Rough figures, taken from calculations and perturbed at random.

[approximate DFT-HSE06] The association energy for neutral pair from neutral constituents (positive means attraction) for a pair made of a boron atom occupying a germanium lattice site and a silicon vacancy in zincblende Si0.5Ge0.5 (compositionally ordered alloy) is about 0.6 eV.
Approximate DFT-r2SCAN interface segregation energy with respect to a bulk-like site in Al0.25Ga0.75N for the In-for-Al or In-for-Ga substitution at the heterointerface of Al0.25Ga0.75N on (0001)-oriented GaN (0.71·10¹⁴ at./cm²): about 0.00 eV.
The segregation energy relative to the bulk for a-Ni0.50Si0.50/Si interface model 4 with Sb_Si in plane 5 (site 3, 4 Si in the first shell), according to approximate r2SCAN (VASP, relaxed, k points: 6, spin orbit: False), is -0.5 eV.
If approximate DFT-HSE06 is used for a pair made of a carbon atom occupying an oxygen lattice site and a zirconium atom occupying a hafnium lattice site in orthorhombic HfO2 (Pca2_1), the resulting association energy for neutral pair from neutral constituents (positive means attraction) is about 0.22 eV.
Q: What is the approximate DFT-r2SCAN diffusion activation energy Q for the tin–vacancy pair moving on the titanium sublattice in hexagonal Ti (P6_3/mmc, hcp)? A: 3.16 eV.
Property: E_c(Mo0.25W0.75Te2) - E_c(MoSTe); system: the Mo0.25W0.75Te2/MoSTe vdW heterojunction; approximate r2SCAN+rVV10 with HSE06 band edges value: about -0.83 eV.
Approximate DFT-r2SCAN association energy for Al_Ga^0 + V_Ga^-1 → (Al_Ga-V_Ga)^-1 (positive means attraction) for Al on Ga's site next to a vacancy of Ga in beta-Ga2O3 (C2/m) (remark: Al_Ga–v_Ga can rearrange into a lower defect; v_Ga can rearrange into a lower defect): 0.42 eV.
[approximate HSE06 + spin-orbit coupling] The E_c(In0.625Al0.375As0.8125Sb0.1875) - E_c(AlSb) for the junction between AlSb and In0.625Al0.375As0.8125Sb0.1875, strained to InAs (110) is -1.11 eV.
The approximate dielectric-dependent hybrid + spin-orbit coupling prediction for the E_v(β-Al1.5In0.5O3) - E_v(β-AlIn0.5Ga0.5O3) of the junction between β-(Al0.75In0.25)2O3 and β-AlIn0.5Ga0.5O3, strained to β-Al1.5In0.5O3 (001) (remark: this method failed a lab check: barrier for holes) is -0.31 eV.
Entry for a pair made of a tin atom occupying a hafnium lattice site and a hydrogen interstitial defect in monoclinic HfO2: approximate DFT-HSE06 ε(+1/−1) − E_v = 3.71 eV.
Question: For P-3m1 SnSe2(0001) on Pnma TlF3(101), what is the E_v(SnSe2) - E_v(TlF3) in approximate r2SCAN+rVV10 with HSE06 band edges? Answer: 3.66 eV.
The interface segregation energy E_seg with respect to bulk Si that approximate DFT-r2SCAN assigns to Se in place of Ge or Si at the interface of Ge on Si(110) (1.59×10¹⁴ per cm²) is about -0.1 eV.
The entry for a pair made of a sulfur atom occupying an oxygen lattice site and a copper interstitial defect in monoclinic HfO2 (remark: a level of S_O–Cu_i may be missing) records the approximate DFT-r2SCAN metastable ε(+5/+4) − E_v as about 0.25 eV.
